Values estimated by a neural network for possibly hypothetical materials (not calculations):

According to ML-r2SCAN, Ag6CrGeO8 (I41/amd) (at 300 K) has a polycrystalline lattice thermal conductivity (100 nm grain size) of 1.0 W m-1 K-1.

According to ML-r²SCAN+rVV10, Bi3Zn3Ca6Sb2P5 (#5) (at 300 K) has a polycrystalline lattice thermal conductivity (100 nm grain size) of 1.1 W m-1 K-1.

At the ML-r²SCAN+U level, MoInMgF6 (#149) (at 300 K) shows a polycrystalline lattice thermal conductivity (100 nm grain size) of 1.1 W m-1 K-1.

According to ML-r²SCAN+U, Mn5Ti5Ge5Se12O18 (#2) (at 300 K) has a polycrystalline lattice thermal conductivity (100 nm grain size) of 3.0 W m-1 K-1.

According to ML-r2SCAN, Y4GeRuW2C2N8 (#122) (at 300 K) has a polycrystalline lattice thermal conductivity (100 nm grain size) of 2.5 W m-1 K-1.

According to ML-r2SCAN, YAl3B4O12 (#155) (at 300 K) has a polycrystalline lattice thermal conductivity (100 nm grain size) of 8 W m-1 K-1.

According to ML-r²SCAN+rVV10, MgRb2SiTe4 (#121) (at 300 K) has a polycrystalline lattice thermal conductivity (100 nm grain size) of 1.0 W m-1 K-1.

At the ML-r²SCAN+U level, CrBi3Ca2O8 (#166) (at 300 K) shows a polycrystalline lattice thermal conductivity (100 nm grain size) of 2.7 W m-1 K-1.

At the ML-r²SCAN+U level, PbFe3PaO14SH6 (#160) (at 300 K) shows a polycrystalline lattice thermal conductivity (100 nm grain size) of 1.3 W m-1 K-1.

According to ML-r²SCAN+U, SnIn2CoO6 (#146) (at 300 K) has a polycrystalline lattice thermal conductivity (100 nm grain size) of 5 W m-1 K-1.

According to ML-r²SCAN+U, AuRb2F6 (#225) (at 300 K) has a polycrystalline lattice thermal conductivity (100 nm grain size) of 0.8 W m-1 K-1.

At the ML-r2SCAN level, CaHfSi2O7 (C2) (at 300 K) shows a polycrystalline lattice thermal conductivity (100 nm grain size) of 2.7 W m-1 K-1.